Machine-learning estimates, not calculations

We ran surrogate HSE06 on the complex formed by potassium at an interstitial site and an oxygen-for-carbon substitution (Kᵢ–O_C) in 4H-silicon carbide and found that its binding energy for O_C (q = +1) + Kᵢ (q = +1) → (O_C-Kᵢ) (q = +2) (positive means attraction) is 0.12 eV.